A fitted model's guesses for known or invented materials

[ML-r²SCAN with HSE06 band edges] AlSb(001) covered by ScAl3 (remark: this method failed a lab check): n-SBH = 0.80 eV
[ML-r²SCAN with HSE06 band edges] GaP(001) covered by Nb4N5 (remark: this method failed a lab check): n-SBH = 1.25 eV
[ML-r²SCAN with HSE06 band edges] β-Ga2O3(100) covered by YIr (remark: this method failed a lab check): n-SBH = 0.10 eV
[ML-r²SCAN with HSE06 band edges] InAs(110) covered by PdSn4 (remark: this method failed a lab check): n-SBH = -0.33 eV
[ML-r²SCAN with HSE06 band edges] Si(111) covered by FePt, with segregated N (remark: this method failed a lab check): n-SBH = 0.68 eV
[ML-r²SCAN with HSE06 band edges] InAlAs2(001) covered by NbCr2 (remark: this method failed a lab check): n-SBH = 0.58 eV
[ML-r²SCAN with HSE06 band edges] AlGaN2(10-10) covered by RuSb (remark: this method failed a lab check): n-SBH = 2.11 eV
[ML-r²SCAN with HSE06 band edges] Si(001) covered by PdSb2 (remark: this method failed a lab check): n-SBH = 0.66 eV